ML estimates (not calculations):

Q: What does ML-r²SCAN+rVV10 with HSE06 band edges give for the BaSnO3 (100)/BaAl2Te4 (100) interface?
A: The hole barrier from BaSnO3 into BaAl2Te4 is -1.50 eV.